Learned estimates of DFT results for materials that may not exist (not calculations)

ML-r²SCAN+rVV10 run on monoclinic Ce2TiTl7BiS10 (Cc) finished: bulk modulus = 29 GPa
ML-DFT-r2SCAN run on monoclinic Be7Hg3Se2Te8 (Pm), temperature: 300 finished: mean lattice thermal conductivity with one isotope of each element at 300 K by the Boltzmann equation in r2SCAN = 2.2 W/(m K)
ML-DFT-r2SCAN run on a-SiO2/a-HfO2 interface with Ga–In oxide interlayer (cation ratio 75:25) (remark: a learned potential made the glass; this method failed a lab check; the HfO2 is largely crystalline) finished: threshold shift = 0.05 V
ML-DFT-r2SCAN run on cubic Si8SbAs7 (F-43m) finished: mean linear thermal expansion at 300 K = 5 ppm/K
an ML model of the study of adsorption in HSE06+D4 (starting from r²SCAN's structures) run on cubic Pb2ZnWO6 (Fm-3m), (331) surface finished: adsorption energy of OH by HSE06+D4 = 1.3 eV
ML-r²SCAN+rVV10 with HSE06 band edges run on Bi2SeS2 (R3m), Se on Bi's site, in the growth that favours it most (remark: further charges may be stable) finished: formation energy with Fermi level in mid gap = 0.9 eV
ML-r²SCAN+rVV10 run on monolayer SnSe2 supported on Os(10-10) finished: unrelaxed work of separation = 5.8 J/m²
ML-r²SCAN+rVV10 run on monoclinic Ag2CdGeSeS3 (Pc) finished: bulk modulus = 57 GPa
ML-DFT-r2SCAN run on amorphous Fe57Zr30B13 alloy (remark: a learned potential made the glass) finished: density = 7.1 g/cm³
ML-DFT-r2SCAN run on orthorhombic Ti5FeGe3 (Cmcm), (221) surface finished: work function = 4.2 eV
ML-HSE06 + spin-orbit coupling run on AlGaSb (Al content 31.25%)/In0.625Ga0.375As0.4375Sb0.5625 heterojunction grown on InP(001) (remark: this method failed a lab check) finished: electron barrier from the first layer into the second = -0.7 eV
ML-DFT-HSE06 run on tetragonal Ga2SnTe (I-42d) finished: electronic permittivity = 15